Estimated by a model fitted to DFT

Calculations on P63/mmc NbSe2(0001) on P-3c1 Mg4Nb2O9(0001) with ML-predicted r2SCAN+rVV10 (remark: this method failed a lab check: work of separation) yield a work of separation of 0.6 J/m².
Calculations on hexagonal Si3N4(10-10)/rhombohedral Bi2GeTe4(0001) with ML-predicted r2SCAN+rVV10 yield a work of separation of 0.68 J/m².
Calculations on full-Heusler Co2FeAl(100)/tetragonal Th2N2Te(102) with ML-predicted r2SCAN+rVV10 (remark: this method failed a lab check: work of separation) yield a work of separation of 1.64 J/m².
Calculations on orthorhombic Nb2C(100)/orthorhombic TiSi(110) with ML-predicted r2SCAN+rVV10 yield a work of separation of 3.5 J/m².
Calculations on NaCl-type ThP(100)/tetragonal NbAs(101) with ML-predicted r2SCAN+rVV10 yield a work of separation of 1.76 J/m².
Calculations on cubic TiN(100)/tetragonal CaO2(001) with ML-predicted r2SCAN+rVV10 (remark: this method failed a lab check: work of separation) yield a work of separation of 1.6 J/m².
Calculations on FeB-type TiB(210)/orthorhombic Ba2PdF6(100) with ML-predicted r2SCAN+rVV10 (remark: this method failed a lab check: work of separation) yield a work of separation of 1.95 J/m².
With ML-predicted r2SCAN+rVV10, we obtain for hexagonal MnAs(10-11)/hexagonal Cr2AlC(0001) a work of separation of 3.64 J/m².
Calculations on Pu2C3-type Y2C3(100)/orthorhombic PdSe2(001) with ML-predicted r2SCAN+rVV10 (remark: this method failed a lab check: work of separation) yield a work of separation of 2.22 J/m².
With ML-predicted r2SCAN+rVV10, we obtain for Re(0001) on a B-ended NbB2(0001) substrate (remark: this method has passed no lab check, and failed one on pairs that react) a work of separation of 5.03 J/m².
With ML-predicted r2SCAN+rVV10, we obtain for Pm-3m ZrRh3(111) on P63mc BeO(0001)A (remark: this method failed a lab check: work of separation) a work of separation of 2.04 J/m².
With ML-predicted r2SCAN+rVV10, we obtain for tetragonal TaTe4(100)/bcc Cr(100) a work of separation of 1.72 J/m².
With ML-predicted r2SCAN+rVV10, we obtain for P-3m1 TiSe2(0001) on Ibam SiSe2(010) (remark: this method failed a lab check: work of separation) a work of separation of 0.23 J/m².
With ML-predicted r2SCAN+rVV10, we obtain for tetragonal PdHg(101)/hexagonal SrAs(10-10) (remark: this method failed a lab check: work of separation) a work of separation of 1.44 J/m².
With ML-predicted r2SCAN+rVV10, we obtain for Ag(111) on a SnO2(101) substrate (remark: this method failed a lab check: a work of adhesion's change between two substrates) a work of separation of 1.29 J/m².
With ML-predicted r2SCAN+rVV10, we obtain for body-centered cubic Nb(110)/tetragonal Ta2Si(101) a work of separation of 4.22 J/m².
Calculations on hexagonal Cr2AlC(10-10)/cubic YZn(100) with ML-predicted r2SCAN+rVV10 yield a work of separation of 2.56 J/m².
Calculations on antiperovskite Ti3AlC(111)/tetragonal VNi3(112) with ML-predicted r2SCAN+rVV10 yield a work of separation of 4.9 J/m².
Calculations on orthorhombic Ti9Se2(010)/cubic TiN(100) with ML-predicted r2SCAN+rVV10 yield a work of separation of 1.95 J/m².
With ML-predicted r2SCAN+rVV10, we obtain for tetragonal HfSiS(001)/cubic V3Sb(111) a work of separation of 1.82 J/m².
With ML-predicted r2SCAN+rVV10, we obtain for CsCl-type YAg(111)/B2 TmTl(111) a work of separation of 2.65 J/m².
With ML-predicted r2SCAN+rVV10, we obtain for Zn(0001) on a ZrN(110) substrate (remark: this method has passed no lab check, and failed one on pairs that react) a work of separation of 2.23 J/m².
Calculations on antifluorite K2S(110)/tetragonal AlInAs2(100) [zincblende (110)] with ML-predicted r2SCAN+rVV10 yield a work of separation of 0.75 J/m².
Calculations on Pm-3m CuAu3(111) on Pnma ScAlO3(110) with ML-predicted r2SCAN+rVV10 (remark: this method failed a lab check: work of separation) yield a work of separation of 0.89 J/m².